# Values estimated by a neural network (not calculations)

With ML-DFT-r2SCAN, we obtain for Mn2Cr2O9 (Pmmn) a crystal binding energy relative to isolated atoms of 4.9 eV atom⁻¹.
With ML-DFT-r2SCAN, we obtain for Mo16Re8Nb3Hf9 (Cmm2) a crystal binding energy relative to isolated atoms of 6.6 eV atom⁻¹.